ML-HSE06 + SOC gives AlAs0.5Sb0.5/In0.25Al0.75As on GaSb(110) (remark: this method failed a lab check) a CBO (In0.25Al0.75As − AlAs0.5Sb0.5) of -0.46 eV.

ML-HSE06 + SOC gives the In0.375Al0.625As0.5625P0.4375/Al0.75Ga0.25As0.75Sb0.25 heterojunction, coherently strained to (001)-oriented GaAs (remark: this method failed a lab check) a CBO (Al0.75Ga0.25As0.75Sb0.25 − In0.375Al0.625As0.5625P0.4375) of 0.01 eV.

ML-HSE06 + SOC predicts that the Hg0.125Zn0.875S0.375Te0.625/In0.375Al0.5Ga0.125As0.25P0.75 heterojunction, coherently strained to (110)-oriented AlAs (remark: this method failed a lab check) has a CBO (In0.375Al0.5Ga0.125As0.25P0.75 − Hg0.125Zn0.875S0.375Te0.625) of 0.09 eV.

ML-HSE06 + SOC gives In0.9375Ga0.0625P/In0.0625Al0.9375As on InP(001) (remark: this method failed a lab check) a CBO (In0.0625Al0.9375As − In0.9375Ga0.0625P) of 0.38 eV.

ML-HSE06 + SOC gives the Al0.0625Ga0.9375As0.5625Sb0.4375/Ga0.9375Al0.0625P heterojunction, coherently strained to (001)-oriented GaAs (remark: this method failed a lab check) a CBO (Al0.0625Ga0.9375P − Al0.0625Ga0.9375As0.5625Sb0.4375) of -0.17 eV.

ML-HSE06 + SOC predicts that Al0.8125Ga0.1875As0.875P0.125/In0.375Al0.5Ga0.125As0.875P0.125 on In0.25Ga0.75As(001) (remark: this method failed a lab check) has a CBO (In0.375Al0.5Ga0.125As0.875P0.125 − Al0.8125Ga0.1875As0.875P0.125) of 0.02 eV.

ML-HSE06 + SOC predicts that the AlP0.3125As0.6875/Ga0.75Al0.25As heterojunction, coherently strained to (110)-oriented In0.77Ga0.23P (remark: this method failed a lab check) has a CBO (Al0.25Ga0.75As − AlAs0.6875P0.3125) of -0.11 eV.

ML-HSE06 + SOC predicts that the Hg0.375Cd0.625Se0.5625Te0.4375/Hg0.1875Cd0.8125S0.4375Te0.5625 heterojunction, coherently strained to (001)-oriented Hg0.375Mg0.625Te (remark: this method failed a lab check) has a CBO (Hg0.1875Cd0.8125S0.4375Te0.5625 − Hg0.375Cd0.625Se0.5625Te0.4375) of 0.32 eV.

ML-HSE06 + SOC predicts that the Ga0.3125Al0.6875N/In0.125Al0.1875Ga0.6875N heterojunction, coherently strained to (0001)-oriented AlN (remark: this method failed a lab check) has a CBO (In0.125Al0.1875Ga0.6875N − Al0.6875Ga0.3125N) of -1.08 eV.

ML-HSE06 + SOC predicts that the In0.25Al0.625Ga0.125As/ZnTe0.3125Se0.6875 heterojunction, coherently strained to (001)-oriented InP (remark: this method failed a lab check) has a CBO (ZnSe0.6875Te0.3125 − In0.25Al0.625Ga0.125As) of -0.06 eV.

ML-HSE06 + SOC predicts that the Al0.25Ga0.75As0.9375P0.0625/Ga0.0625Al0.9375As heterojunction, coherently strained to (110)-oriented AlAs (remark: this method failed a lab check) has a CBO (Al0.9375Ga0.0625As − Al0.25Ga0.75As0.9375P0.0625) of -0.03 eV.

ML-HSE06 + SOC gives the MgSe0.5625S0.4375/Cd0.125Mg0.875S0.625Se0.375 heterojunction, coherently strained to (001)-oriented Zn0.1875Cd0.8125Se (remark: this method failed a lab check) a CBO (Cd0.125Mg0.875S0.625Se0.375 − MgS0.4375Se0.5625) of -0.21 eV.